# Properties predicted by machine learning for possibly hypothetical materials

## ZnAgSr (P-6m2)
ML-r2SCAN meta-GGA results
longitudinal wave velocity: 3.31 km/s